Estimates, from a fitted model

Table. ML-estimated bulk modulus [GPa].
Cd3Al2Ge3O12: 162
Cs2CoF4 (cesium cobalt fluoride): 29.3
DyCoGe3 (dysprosium cobalt germanide): 104
Sc4S3 (scandium sulfide): 96
YGePt11: 228
Pm-3m Pt3Si: 242
InNO3: 52
EuCoO3 (europium cobalt oxide): 177
Sc1.28Zr0.3F2.72 (scandium zirconium fluoride): 74
Na3ZnInSe4: 27.8
BPd2O4: 135
ErFeAsO0.86F0.14: 103
La-Pt-In compound LaPt4In8: 103
CsAlTe2 (cesium aluminum telluride): 13.0
Y6CoAs2: 68
Mn-Co compound Mn5Co3: 127